Estimates, from a fitted model

# ML-estimated dielectric constant; ML-estimated modulus of compression [GPa]; ML-estimated fundamental band gap [electron volts]; ML-estimated formation enthalpy [eV/atom]; ML-estimated hardness [GPa]
Hf<sub>3</sub>Sr<sub>2</sub>As<sub>2</sub>O<sub>13</sub> 13.0 100 4.95 -3.00 6.8
Eu1.95Gd0.05O3 16.5 130 4.27 -3.47 7.7
PtBr 8.3 30 1.22 -0.21 1.0
Dy<sub>8</sub>Ge<sub>6</sub>H<sub>2</sub>O<sub>25</sub> 11.7 140 5.18 -2.94 8
Yb<sub>3</sub>AsF<sub>14</sub> 7.4 56 5.16 -3.59 3.5
OsF<sub>4</sub> 5.8 28 1.50 -1.68 3.5
Sb1.94Bi0.06O3 16.1 33 3.16 -1.44 2.9
monoclinic Fe<sub>8</sub>Se<sub>9</sub> (P2/c) 16.2 32 0.73 -0.35 1.7